Approximate values: calculated results with some random noise added.

As for Se in place of Sb at the interface of InAs on GaSb(001) (1.33×10¹⁴ per cm²), the impurity segregation energy (interface minus bulk GaSb) with approximate HSE06 comes out at about -0.2 eV.
The approximate r²SCAN+rVV10 with HSE06 band edges conduction band step from the bottom layer to the top layer for a vertical BiOCl/InOBr heterostructure of monolayers is about -0.4 eV.
For reference, the approximate r2SCAN impurity segregation energy (interface minus bulk Al<sub>0.5</sub>Ga<sub>0.5</sub>As) for a substitutional Zn impurity (Al or Ga site) at the Al<sub>0.5</sub>Ga<sub>0.5</sub>As/GaAs(001) interface (1.56×10¹⁴ cm⁻²) is -0.07 eV.
Approximate HSE06 three-dimensional migration energy for interstitial lanthanum (La<sub>i</sub>) diffusion in gallium monoarsenide (GaAs) (triply positive): about 1.42 eV.
The value we adopt for the approximate r2SCAN three-dimensional migration energy of interstitial tin (Sn<sub>i</sub>) diffusion in fluorite-type calcium difluoride (Fm-3m, cubic, net charge 0) (remark: r2SCAN's barrier changed by -0.34 eV from the smaller supercell to the larger, so it may not be converged in the cell's size) is 1.0 eV.
The approximate r²SCAN+rVV10 with HSE06 band edges functional places the p-type SBH for Ba<sub>2</sub>ZrS<sub>4</sub>(001) covered by Ni<sub>2</sub>Ge(001) (remark: this method failed a lab check: a barrier's change between two metals on one substrate) at 1.89 eV.
As for a vertical ZrSe<sub>2</sub>/WS<sub>2</sub> heterostructure of monolayers (remark: this method failed a lab check: barrier for holes), the valence band step from the top layer to the bottom layer with approximate r²SCAN+rVV10 with HSE06 band edges comes out at about 0.08 eV.
The approximate PBE0 functional places the pairing energy (Sc<sub>Al</sub> (q = 0) + H<sub>i</sub> (q = -1) → (Sc<sub>Al</sub>-H<sub>i</sub>) (q = -1), energy cost of separating the pair) for Sc on Al's site next to interstitial H in wurtzite AlN (P63mc) at 0.63 eV.
